These calculated values have been blurred a little, so none is exact.

Question: For F-43m InSb (100) with a Pm-3m Ti3AlC (100) overlayer (remark: this method failed a lab check: work of separation), what is the ideal work of separation in approximate r2SCAN+rVV10? Answer: about 2.29 J/m².
When Pnma Tl2BeF4 (100) with a P63/mmc Al5C3N (0001) overlayer is treated with approximate r2SCAN+rVV10, the ideal work of separation is 1.04 J/m².
For I-42d ZnSnP2 (110) with a Pm-3m LaSn3 (110) overlayer (remark: this method failed a lab check: work of separation), the ideal work of separation at the approximate r2SCAN+rVV10 level of theory is about 0.4 J/m².
Going by approximate r2SCAN+rVV10, the ideal work of separation for TiN(001) on WSi-ended W5Si3(110) (W5Si3 structure) should be 2.60 J/m².
For F-43m GaN(110) on F-43m BeTe(110), the approximate r2SCAN+rVV10 ideal work of separation is 0.84 J/m².
For the ideal work of separation for the Pt (001)–HfO2 (001) (baddeleyite structure) interface (remark: this method failed a lab check: a work of adhesion's change between two substrates), the approximate r2SCAN+rVV10 value is about 1.6 J/m².
